# ML estimates for known or invented materials

crystal; space group; case; theory; remark; result
Ca2Mn2Ge4Ir3Ru3Rh12; Amm2; -; ML-DFT-r2SCAN; -; shear modulus of elasticity 88 GPa
K0.5Ag0.5NbO3/Ba0.5Sr0.5TiO3 interface on a (001) SrTiO3 substrate; -; -; an ML model of a dielectric-dependent hybrid + SOC; this method failed a lab check; conduction band offset ΔE_c (positive if lower in K0.5Ag0.5NbO3) 0.50 eV
MoSrO4; #125; La_Sr center, under the most favorable growth conditions for the defect; ML-r²SCAN with HSE06 band edges; further charges may be stable; defect formation energy E^f for a mid-gap Fermi level -1.27 eV
Au2O7Se2; #32; N_O center; ML-DD-RSH-CAM; further charges may be stable; E(0/−1) - E_VBM 2.69 eV
SrSbAl3; #107; -; ML-DFT-r2SCAN; -; shear modulus of elasticity 19.0 GPa
FePd/a-ZrO2 interface; -; -; ML-DFT-r2SCAN; a learned potential made the glass; unrelaxed work of adhesion 1.30 J/m^2
Cr2Mn3Ge3O12 garnet; -; -; ML-r²SCAN+U; -; CBM effective mass 0.41 m_e
NbPd3 deposited on CdS(0001); -; -; ML-r²SCAN with HSE06 band edges; this method failed a lab check; Schottky barrier Φ_n 0.07 eV
Sn2MgSrP4; #82; evaluated at temperature T = 300 K; ML-DFT-r2SCAN; -; monoisotopic lattice thermal conductivity 1.82 W/(m·K)
a-Al0.49Ta0.25La0.18Si0.08O1.79; -; -; ML-r²SCAN+rVV10; a learned potential made the glass; formation energy per atom -3.27 eV per atom
Ga7Sr3RbGe4; #164; V_Rb⁰ center, Rb-rich limit; ML-DFT-r2SCAN; -; formation energy E_f 1.33 eV
TiO2; P42/mnm; Fe on Ti's site; ML-r²SCAN with HSE06 band edges; further charges may be stable; E(0/−1) - E_VBM 1.04 eV
Au4PtNiIn(211) surface; #123; -; ML-RPBE; -; H adsorption energy (RPBE) -0.20 eV
Al2Si7P12Os2W3; #194; -; ML-r²SCAN+rVV10; -; directionally averaged lattice thermal conductivity κ_l at 300 K for a monoisotopic composition (Peierls–Boltzmann equation, r2SCAN) 23.9 W/(m·K)
a-InLaO3 gate dielectric on single-layer MoS2; -; -; ML-r²SCAN with hybrid band edges; "a learned potential made the glass; this method failed a lab check"; conduction band discontinuity (InLaO3 minus MoS2) 1.83 eV
amorphous In50Ag30Ge20 oxide; -; -; ML-DFT-r2SCAN; a learned potential made the glass; static dielectric constant 15.1